{"formula": "a-SiO2/a-HfO2 interface with Sc–Sn oxide interlayer (cation ratio 50:50)", "xc": "ML-r²SCAN", "remark": "a learned potential made the glass; this method failed a lab check; the HfO2 is largely crystalline", "ΔVT [V]": -0.10}
{"formula": "amorphous SiO2/HfO2 with a dipole layer of V oxide (3.6×10¹⁴ cations/cm²)", "xc": "ML-r²SCAN", "remark": "a learned potential made the glass; this method failed a lab check; the HfO2 is largely crystalline", "ΔVT [V]": -0.23}
{"formula": "a-SiO2/a-HfO2 interface with Rb–Li oxide interlayer (cation ratio 50:50)", "xc": "ML-r²SCAN", "remark": "a learned potential made the glass; this method failed a lab check; the HfO2 is largely crystalline", "ΔVT [V]": -1.65}
{"formula": "a-SiO2/a-HfO2 interface with Ti–La oxide interlayer (cation ratio 75:25)", "xc": "ML-r²SCAN", "remark": "a learned potential made the glass; this method failed a lab check; the HfO2 is largely crystalline", "ΔVT [V]": -0.22}
{"formula": "amorphous SiO2/HfO2 with an oxide layer of 50% Ba and 50% Th", "xc": "ML-r²SCAN", "remark": "a learned potential made the glass; this method failed a lab check; the HfO2 is largely crystalline", "ΔVT [V]": -0.94}
{"formula": "amorphous SiO2/HfO2 with an oxide layer of 75% Sr and 25% Zr", "xc": "ML-r²SCAN", "remark": "a learned potential made the glass; this method failed a lab check; the HfO2 is largely crystalline", "ΔVT [V]": -0.95}
{"formula": "amorphous SiO2/HfO2 with an oxide layer of 75% Sn and 25% B", "xc": "ML-r²SCAN", "remark": "a learned potential made the glass; this method failed a lab check; the HfO2 is largely crystalline", "ΔVT [V]": -0.04}
{"formula": "a-SiO2/a-HfO2 interface with Mg–Ta oxide interlayer (cation ratio 75:25)", "xc": "ML-r²SCAN", "remark": "a learned potential made the glass; this method failed a lab check; the HfO2 is largely crystalline", "ΔVT [V]": -0.26}
{"formula": "amorphous SiO2/HfO2 with a dipole layer of Nb oxide (10.9×10¹⁴ cations/cm²)", "xc": "ML-r²SCAN", "remark": "a learned potential made the glass; this method failed a lab check; the HfO2 is largely crystalline", "ΔVT [V]": -0.24}
{"formula": "a-SiO2/a-HfO2 interface with P–Ta oxide interlayer (cation ratio 50:50)", "xc": "ML-r²SCAN", "remark": "a learned potential made the glass; this method failed a lab check; the HfO2 is largely crystalline", "ΔVT [V]": -0.42}
{"formula": "a-SiO2/a-HfO2 interface with Tb–Tl oxide interlayer (cation ratio 75:25)", "xc": "ML-r²SCAN", "remark": "a learned potential made the glass; this method failed a lab check; the HfO2 is largely crystalline", "ΔVT [V]": -0.61}
{"formula": "amorphous SiO2/HfO2 with an oxide layer of 50% Be and 50% P", "xc": "ML-r²SCAN", "remark": "a learned potential made the glass; this method failed a lab check; the HfO2 is largely crystalline", "ΔVT [V]": -0.13}
{"formula": "a-SiO2/a-HfO2 interface with Ti–Y oxide interlayer (cation ratio 50:50)", "xc": "ML-r²SCAN", "remark": "a learned potential made the glass; this method failed a lab check; the HfO2 is largely crystalline", "ΔVT [V]": -0.18}
{"formula": "a-SiO2/a-HfO2 interface with Li–Mg oxide interlayer (cation ratio 75:25)", "xc": "ML-r²SCAN", "remark": "a learned potential made the glass; this method failed a lab check; the HfO2 is largely crystalline", "ΔVT [V]": -0.75}
{"formula": "stack with a mixed oxide of strontium (50%) and zirconium (50%) between amorphous SiO2 and amorphous HfO2 at a coverage of 10.9×10¹⁴ cations/cm²", "xc": "ML-r²SCAN", "remark": "a learned potential made the glass; this method failed a lab check; the HfO2 is largely crystalline", "ΔVT [V]": -0.69}
{"formula": "a-SiO2/a-HfO2 interface with Ga–Nb oxide interlayer (cation ratio 50:50)", "xc": "ML-r²SCAN", "remark": "a learned potential made the glass; this method failed a lab check; the HfO2 is largely crystalline", "ΔVT [V]": 0.00}